Zr9Cr4Si3Sb3N6 in P1, No. 1
functional: ML-r2SCAN
enthalpy of formation: -1.1 eV atom⁻¹

Ca3Cu9Al2 in Immm, No. 71
functional: ML-r2SCAN
enthalpy of formation: -0.1 eV atom⁻¹

Y2Mg6CrO13 in R3, No. 146
functional: ML-r²SCAN+U
enthalpy of formation: -2.7 eV atom⁻¹

Sr2FeAlN3 in P2_1, No. 4
functional: ML-r2SCAN
enthalpy of formation: -0.9 eV atom⁻¹

CdTi9S16 in P4/mmm, No. 123
functional: ML-r²SCAN+rVV10
enthalpy of formation: -1.5 eV atom⁻¹

NaBa2NiO4 in C2/m, No. 12
functional: ML-r²SCAN+U
enthalpy of formation: -2.1 eV atom⁻¹

Ba2NiPtO6 in P-3m1, No. 164
functional: ML-r²SCAN+U
enthalpy of formation: -1.8 eV atom⁻¹

BeZnC in F-43m, No. 216
functional: ML-r²SCANh
enthalpy of formation: 0.2 eV atom⁻¹

NiPt2Al4 in R-3m, No. 166
functional: ML-vdW-DF3-opt2
enthalpy of formation: -0.9 eV atom⁻¹

HfTl2P3I13Br2 in P212121
functional: ML-r²SCAN+rVV10
enthalpy of formation: -0.4 eV atom⁻¹

Ge2B2O5 in P1, No. 1
functional: ML-r2SCAN
enthalpy of formation: -1.9 eV atom⁻¹

PtSn2S4 in Fd-3m, No. 227
functional: ML-r2SCAN
enthalpy of formation: -0.4 eV atom⁻¹

CY3Te4O14 in P-1
functional: ML-r²SCAN+U
enthalpy of formation: -2.2 eV atom⁻¹

Cs2Fr3KTa2O8 in P1, No. 1
functional: ML-PBE0
enthalpy of formation: -2.2 eV atom⁻¹

ScMgCu2 in Fm-3m, No. 225
functional: ML-r2SCAN
enthalpy of formation: -0.2 eV atom⁻¹

Mg3GaAg3Ir3 in Ia-3d, No. 230
functional: ML-r2SCAN
enthalpy of formation: -0.2 eV atom⁻¹

Ta3Nb3In2Pd6 in P4/mmm
functional: ML-r2SCAN
enthalpy of formation: -0.3 eV atom⁻¹

Er2FeAuC in P4/mmm
functional: ML-r2SCAN
enthalpy of formation: -0.6 eV atom⁻¹

SrLa8Bi5Sb2 in Amm2, No. 38
functional: ML-r²SCAN+rVV10
enthalpy of formation: -1.2 eV atom⁻¹

CaTi2SnO6 in Pmm2, No. 25
functional: ML-r2SCAN
enthalpy of formation: -2.9 eV atom⁻¹

YScSBr2 in R-3m, No. 166
functional: ML-r²SCAN+rVV10
enthalpy of formation: -2.0 eV atom⁻¹

Li6V2O7 in P-1, No. 2
functional: ML-r²SCAN+U
enthalpy of formation: -2.4 eV atom⁻¹

silver metagermanate in Pnma, No. 62
functional: ML-r2SCAN
enthalpy of formation: -0.9 eV atom⁻¹

Ta2ZnIr4Pt in C2/m, No. 12
functional: ML-r2SCAN
enthalpy of formation: -0.6 eV atom⁻¹